Predictions of a model fitted to DFT for possibly hypothetical materials.

- film of Mg(0001) on Sr-terminated SrZrO₃(010): ML-r2SCAN+rVV10 with HSE06 band edges electron barrier height 1.1 eV
- film of Os(0001) on rutile-structured GeO₂(110): ML-r2SCAN+rVV10 with HSE06 band edges electron barrier height 1.1 eV
- Ag(001) on Sr2TiO4(001) (K2NiF4 structure): ML-r2SCAN+rVV10 with HSE06 band edges electron barrier height 1.2 eV
- film of Hf(0001) on LaAlO₃(101̄0): ML-r2SCAN+rVV10 with HSE06 band edges electron barrier height 1.2 eV
- film of Ir(111) on CaWO₄(001): ML-r2SCAN+rVV10 with HSE06 band edges electron barrier height 1.7 eV
- film of TiAl(101) on Nb₂O₅(111): ML-r2SCAN+rVV10 with HSE06 band edges electron barrier height 0.3 eV
- film of Cu₃Au(111) on InTaO₄(1̄11): ML-r2SCAN+rVV10 with HSE06 band edges electron barrier height 2.2 eV
- film of Cu(111) on SrSnO₃(001): ML-r2SCAN+rVV10 with HSE06 band edges electron barrier height 0.4 eV
- Zr(0001) on TiO2(110) (rutile structure): ML-r2SCAN+rVV10 with HSE06 band edges electron barrier height 0.3 eV
- film of W(110) on LaPO₄(001): ML-r2SCAN+rVV10 with HSE06 band edges electron barrier height 3.0 eV
- film of Cd(0001) on ZnO(101̄0): ML-r2SCAN+rVV10 with HSE06 band edges electron barrier height 0.0 eV
- film of Pd(001) on LiTaO₃(101̄0): ML-r2SCAN+rVV10 with HSE06 band edges electron barrier height 2.1 eV